# Output of a DFT surrogate (not calculations)

We ran ML-r2SCAN+rVV10 with HSE06 band edges on the Zn(0001)/Si2N2O(010) interface and found that its electron injection barrier is 4.06 eV.
We ran ML-r2SCAN+rVV10 with HSE06 band edges on the Al3Sc(111)/Si2N2O(110) interface and found that its electron injection barrier is 3.71 eV.
We ran ML-r2SCAN+rVV10 with HSE06 band edges on Ru(0001) on KCl(001) (rock salt structure) and found that its electron injection barrier is 2.70 eV.
When CoAl(110) on Sr2TiO4(001) (K2NiF4 structure) is calculated with ML-r2SCAN+rVV10 with HSE06 band edges, the electron injection barrier is 0.69 eV.
When the NiAl(110)/CuAlO2(01−12) interface is calculated with ML-r2SCAN+rVV10 with HSE06 band edges, the electron injection barrier is 1.75 eV.
When AgMg(110) on TiO2(001) (anatase structure) is calculated with ML-r2SCAN+rVV10 with HSE06 band edges, the electron injection barrier is 0.04 eV.
We ran ML-r2SCAN+rVV10 with HSE06 band edges on V(110) on LiYF4(112) (scheelite structure) and found that its electron injection barrier is 3.50 eV.
We ran ML-r2SCAN+rVV10 with HSE06 band edges on the W(110)/Na2O(111) interface and found that its electron injection barrier is 2.50 eV.
We ran ML-r2SCAN+rVV10 with HSE06 band edges on K(110) on NaF(001) (rock salt structure) and found that its electron injection barrier is 1.78 eV.
We ran ML-r2SCAN+rVV10 with HSE06 band edges on the CuAu(101)/Sr-terminated SrHfO3(010) interface and found that its electron injection barrier is 3.04 eV.
We ran ML-r2SCAN+rVV10 with HSE06 band edges on RuAl(110) on CeO2(110) (fluorite structure) and found that its electron injection barrier is 0.74 eV.
We ran ML-r2SCAN+rVV10 with HSE06 band edges on the Cu3Au(111)/NaF(110) interface and found that its electron injection barrier is 3.74 eV.
When the Sr(111)/BaF2(111) interface is calculated with ML-r2SCAN+rVV10 with HSE06 band edges, the electron injection barrier is 1.30 eV.
When the AgMg(110)/SnO2(101) interface is calculated with ML-r2SCAN+rVV10 with HSE06 band edges, the electron injection barrier is -0.29 eV.
We ran ML-r2SCAN+rVV10 with HSE06 band edges on the Hf(0001)/bixbyite-type In2O3(110) interface and found that its electron injection barrier is -0.54 eV.
We ran ML-r2SCAN+rVV10 with HSE06 band edges on the Ru(0001)/Si2N2O(010) interface and found that its electron injection barrier is 4.25 eV.